Machine-learning estimates, not calculations

Within ML-hybrid DFT (HSE06), a complex of a substitutional carbon impurity at the oxygen site and a substitutional tungsten impurity at the hafnium site in monoclinic HfO2 (space group P2_1/c, #14) is found to have a binding energy Eb for C_O⁻² + W_Hf⁺¹ ⇌ (C_O-W_Hf)⁻¹ (positive means attraction) of 2 eV. Within surrogate hybrid DFT (HSE06), a complex of a substitutional tin impurity at the gallium site and a lithium interstitial defect in hexagonal GaN is found to have a binding energy Eb for neutral pair from neutral constituents (positive means attraction) of -0.13 eV. Within estimated hybrid DFT (HSE06), a complex of a substitutional rhenium impurity at the zirconium site and a carbon interstitial defect in monoclinic ordered Hf0.5Zr0.5O2 (space group Pc, #7) (alloy in an ordered configuration) is found to have a binding energy Eb for Re_Zr⁺³ + C_i⁺⁴ ⇌ (Re_Zr-C_i)⁺⁷ (positive means attraction) of -1.15 eV. Within surrogate hybrid DFT (HSE06), a complex of a substitutional carbon impurity at the silicon site and a substitutional gallium impurity at the silicon site in zinc blende Si0.5Ge0.5 (alloy in an ordered configuration) is found to have a binding energy Eb for C_Si⁰ + Ga_Si⁻¹ ⇌ (C_Si-Ga_Si)⁻¹ (positive means attraction) of 0.09 eV.